{"compound": "Cs2RbTaSe4 (cesium rubidium tantalum selenide)", "space_group": "Cmc2_1", "method": "ML-HSEsol", "predicted VBM–CBM gap [eV]": 3.07}
{"compound": "Bi4Se3 (bismuth selenide)", "space_group": "R-3m", "method": "ML-HSE06 with spin-orbit coupling", "predicted VBM–CBM gap [eV]": 0.00}
{"compound": "W7Sb(P2O7)8", "space_group": "P-1", "method": "ML-DFT-HSE06", "predicted VBM–CBM gap [eV]": 1.07}
{"compound": "ZnInPSe", "space_group": "R3m", "method": "ML-GW (G0W0@r²SCAN)", "predicted VBM–CBM gap [eV]": 1.84}